Predictions of a model fitted to DFT for materials that may not exist:

## Cs2Rb2Ba5O7 (P-3m1, #164)
ML-r2SCAN+rVV10 results
bulk modulus: 38 GPa

## (001) TaAs surface (I4_1md, #109)
ML-RPBE results
adsorption energy of C by RPBE: 0.7 eV

## monolayer WSi2N4 on ZrN(100)
ML-r2SCAN+rVV10 results
unrelaxed work of separation: 0.6 J/m²

## KSr2Li3ZrMnTe7 (Cmc2_1, #36), T/K = 300
ML-r2SCAN results
isotopically pure lattice thermal conductivity: 0.8 W/(m K)

## Zn2Sn2As3P (P2221)
ML-r2SCAN+rVV10 results
formation energy: -0.2 eV/atom

## (10-10) Au3Tl surface (P6_3/mmc, #194)
ML-r2SCAN results
adsorption energy of S by r2SCAN: -0.2 eV

## Ba4SnTe5 (I4, #79)
ML-r2SCAN and r2SCAN+rVV10 results
static dielectric constant: 22

## (100) Sn5Se5S surface (C2/m, #12)
ML-r2SCAN results
surface energy: 0.2 J/m2

## Tl4Nb4O13 (R3m, #160)
ML-r2SCAN+rVV10 results
bulk modulus: 135 GPa

## LiZnW3Si8N16 (R3m)
ML-r2SCAN results
predicted band gap: 0.0 eV

## Sr2Zn2Sb3 (C2/m), (20-1) surface
ML-r2SCAN results
surface energy: 0.5 J/m2

## TiNi (Pmma), (011) surface
ML-r2SCAN results
work function: 3.9 eV

## BaYCuCoO5 (P4/nmm, #129)
ML-r2SCAN+U and HSE06 results
static dielectric constant: 17

## AlGaAs (Al fraction 0.125)–GaAsP (P fraction 0.1875) heterointerface, coherently strained to (001)-oriented Al0.875Ga0.125As
ML-HSE06 + SOC results
remark: this method failed a lab check
hole barrier from the first layer into the second: 0.0 eV

## Rb2GdCdPO6 (P2_1/m, #11)
ML-r2SCAN results
bulk modulus: 65 GPa

## In0.3125Ga0.6875As/ZnS0.375Se0.25Te0.375 on GaAs(001)
ML-HSE06 + SOC results
remark: this method failed a lab check
electron barrier from the first layer into the second: 0.6 eV

## Cs2ZrO3 (Cmc21)
ML-r2SCAN results
predicted band gap: 4.2 eV

## AlGaAs2(100) (P-4m2) [zincblende (110)]/ZrS3(001) (P2_1/m) interface
ML-r2SCAN+rVV10 with HSE06 band edges results
valence offset (film less substrate): 1.3 eV

## crystalline W3ZrN4/a-ZrO2
ML-r2SCAN results
remark: a learned potential made the glass; this method failed a lab check
effective work function: 4.2 eV

## I4/mcm Mo5Si3(110) on Cmcm KCuO2(010)
ML-r2SCAN+rVV10 with HSE06 band edges results
remark: this method failed a lab check
electron barrier: 0.5 eV

## amorphous silicon aluminum oxynitride (Si0.89Al0.11O0.704N0.827)
ML-r2SCAN+rVV10 results
remark: a learned potential made the glass
formation energy: -1.9 eV/atom

## PrNbO4(110) (C2/c)/SrCd2Bi2(10-11) (P-3m1) interface, lattice match 2
ML-r2SCAN+rVV10 with HSE06 band edges results
remark: 4f levels left out
valence offset (film less substrate): -4.1 eV

## Mo3Rh4 (P2_1/m, #11)
ML-r2SCAN results
formation energy: -0.2 eV/atom

## VPt9Al2 (P4/mmm, #123)
ML-r2SCAN results
plasma frequency: 3.4 eV

## SnS(100) (Pnma)/CsCuO(010) (Cmcm), lattice match 3
ML-r2SCAN+rVV10 results
remark: this method failed a lab check
work of separation: 0.3 J/m²

## C24H24Cl2N8O4Pt (P-1, #2), interstitial platinum
ML-r2SCAN with HSE06 band edges results
remark: further charges may be stable
transition level above valence band (0/-1): 2.5 eV

## Cs2Ag2SeS (P21/m), Se on Cs's site, in the growth that favours it most
ML-r2SCAN+rVV10 with HSE06 band edges results
remark: further charges may be stable
formation energy with Fermi level in mid gap: 1.5 eV

## Ni(100) contact to single-layer Sb2Te3
ML-r2SCAN+rVV10 with HSE06 band edges results
remark: this method failed a lab check
electron barrier: -0.2 eV

## MgAl2Ta2O9 (Cc, #9), lithium replacing magnesium
an ML model of the study of a defect (r2SCAN, against HSE06's band edges) results
remark: further charges may be stable
defect's formation energy in mid-gap, under the growth that favours it: 0.2 eV

## X1-Sm2SiO5, silicon vacancy (V_Si) diffusion, ion charge: 3, path: the easiest
ML-r2SCAN on a learned potential's paths results
migration barrier: 2.3 eV

## Zr4Nb4NiMnSi2 (P4/nbm, #125)
ML-r2SCAN results
predicted band gap: 0.0 eV

## LiZnIn6AgHgBi8 (R-3m, #166)
ML-HSE06 results
predicted band gap: 0.0 eV